# Neural-network predictions for possibly hypothetical materials (not first-principles results)

Calculations on tetragonal Zr2Sc42Al7Ga9Ag in P4/mmm, no. 123 with ML-r2SCAN yield a 550 nm reflectance of 52.2 %.
Calculations on tetragonal Ba2Zn3InNi4 in P-4m2, no. 115 with ML-r2SCAN yield a 550 nm reflectance of 57.7 %.
Calculations on TaBTe in R-3m with ML-r2SCAN+rVV10 yield a 550 nm reflectance of 40.6 %.
With ML-r2SCAN, we obtain for rhombohedral Ca4ZnSc3N8 in R-3m, no. 166 a 550 nm reflectance of 16.3 %.
With ML-r2SCAN, we obtain for tetragonal Ba2Ca5Mg3Ni10Sn10 in P4mm, no. 99 a 550 nm reflectance of 45.5 %.
Calculations on rhombohedral ZrMg2Au2Ga2 in R-3m, no. 166 with ML-r2SCAN yield a 550 nm reflectance of 44.7 %.
Calculations on Ta2IrSe6 in C2/m with ML-r2SCAN+rVV10 yield a 550 nm reflectance of 33.0 %.
Calculations on monoclinic Sc4AlGe4PSe2N in Cm, no. 8 with ML-r2SCAN yield a 550 nm reflectance of 44.6 %.
Calculations on monoclinic BaIr4Sn2Sb10 in C2/m, no. 12 with ML-r2SCAN+rVV10 yield a 550 nm reflectance of 50.6 %.
Calculations on tetragonal Sc2Pt4Ga3Sn in P-4m2, no. 115 with ML-r2SCAN yield a 550 nm reflectance of 52.3 %.
With ML-r2SCAN, we obtain for CeTiCu2Ir9Se in Pm a 550 nm reflectance of 61.6 %.
With ML-r2SCAN, we obtain for orthorhombic Y3PTe2 in Immm, no. 71 a 550 nm reflectance of 20.3 %.
With ML-r2SCAN, we obtain for orthorhombic Ce2Zn5Pb in Cmcm, no. 63 a 550 nm reflectance of 52.3 %.
Calculations on tetragonal SnZnTi2 in P4mm, no. 99 with ML-r2SCAN yield a 550 nm reflectance of 50.9 %.
With ML-r2SCAN, we obtain for tetragonal Zn2Pt7BiSi3 in I-4m2, no. 119 a 550 nm reflectance of 55.5 %.
Calculations on tetragonal Y2MnHgN in P4/mmm, no. 123 with ML-r2SCAN yield a 550 nm reflectance of 45.0 %.
With ML-r2SCAN, we obtain for tetragonal Ca2AuIn7 in P4mm, no. 99 a 550 nm reflectance of 64.3 %.
With ML-r2SCAN, we obtain for orthorhombic MnCr2Co2B in Pmc21, no. 26 a 550 nm reflectance of 57.6 %.
Calculations on hexagonal HfRh6Si4 in P-6m2, no. 187 with ML-r2SCAN yield a 550 nm reflectance of 50.9 %.
With ML-r2SCAN, we obtain for Fe8In in I4/mmm a 550 nm reflectance of 53.9 %.
With ML-r2SCAN, we obtain for orthorhombic BaCuZn3 in Cmcm, no. 63 a 550 nm reflectance of 66.2 %.
Calculations on CoRh5Zn4 in P4/mmm with ML-r2SCAN yield a 550 nm reflectance of 55.7 %.
Calculations on CaAu10Ga2 in Fmmm with ML-r2SCAN yield a 550 nm reflectance of 71.9 %.
Calculations on Ba2Au5Ag4 in Pmmn with ML-r2SCAN yield a 550 nm reflectance of 57.5 %.